Estimated by a model fitted to DFT

With estimated hybrid DFT (HSE06), we obtain for B on Hf's site next to Be on Hf's site in monoclinic HfO2 (P21/c) an E_bind for (B_Hf–Be_Hf)′′′′ formed from B_Hf′′ + Be_Hf′′ (isolated defects minus complex) of -0.22 eV.
Calculations on As_Zn–Ga_Zn in ZnO with surrogate hybrid DFT (HSE06) yield an E_bind for (As_Zn–Ga_Zn)•••• formed from As_Zn••• + Ga_Zn• (isolated defects minus complex) of -1.4 eV.
Calculations on Mn_Sn–Mo_Sn in alpha-SnO (P4/nmm, #129) with ML-hybrid DFT (HSE06) yield an E_bind for neutral defects (isolated defects minus complex) of 0.44 eV.
With estimated hybrid DFT (HSE06), we obtain for Ni_C–Mnᵢ in 4H-SiC an E_bind for E_F at the CBM (isolated defects minus complex) of 1.24 eV.